crystal; symmetry; system; functional; ionization potential (IP) [eV]
AcInS3; Pnma; (100) surface, from the bulk band edges; ML-r2SCAN meta-GGA; 6.27
KSr3TaO6(11-20) slab; R-3c; from the bulk band edges; ML-r2SCAN meta-GGA; 3.65